| crystal | symmetry | theory | √⟨v_F²⟩ [×10⁵ m/s] |
|---|---|---|---|
| La2Au2SiTi | P-6m2, No. 187 | ML-r2SCAN+rVV10 | 2.45 |
| Ca4Pt2N | I4/mmm | ML-r²SCAN | 4.28 |
| Al9Ni3Te4Pt2 | P-3m1, No. 164 | ML-r²SCAN | 5.49 |
| Al9Sb2In | P4/mmm, No. 123 | ML-r²SCAN | 12.2 |
| RhTbGe2 | Immm, No. 71 | ML-r²SCAN | 5.12 |
| Pt2MnTa | P4/mmm, No. 123 | ML-r²SCAN | 5.57 |
| Co4CuP8 | F-43m, No. 216 | ML-r²SCAN | 3.20 |
| Pt6CoY2 | P-3m1, No. 164 | ML-r²SCAN | 3.86 |
| GaRhRuV | F-43m, No. 216 | ML-r²SCAN | 1.87 |
| Zn2Fe5La | Immm, No. 71 | ML-r²SCAN | 3.87 |
| La2IrRuGe4 | Amm2 | ML-r²SCAN | 5.00 |
| SnTi3Zr2 | P63/mmc, No. 194 | ML-r²SCAN | 1.87 |
| Al3Zn2FeTi3 | P-62m, No. 189 | ML-r²SCAN | 2.49 |
| In9Ni2 | P2/m, No. 10 | ML-r²SCAN | 8.1 |
| IrMn2As | I-4m2, No. 119 | ML-r²SCAN | 3.10 |
| V3TaS8 | R-3m, No. 166 | ML-r2SCAN+rVV10 | 2.18 |
| In2Au4Ge | P-1, No. 2 | ML-r²SCAN | 8.6 |
| Mo4PdCa | F-43m, No. 216 | ML-r²SCAN | 4.45 |
| Co2Nb2O5As | P4/mmm | ML-r²SCAN | 4.61 |
| Mg3AgSr2 | Cm, No. 8 | ML-r²SCAN | 4.69 |
| La2In4RhPt | Amm2 | ML-r²SCAN | 4.29 |
| Ga5Zn9Ba4 | R-3m, No. 166 | ML-r²SCAN | 4.45 |
| CoTaB2 | Pnma, No. 62 | ML-r²SCAN | 2.38 |
| AuCu4Co2NbO | I4mm, No. 107 | ML-r²SCAN | 3.30 |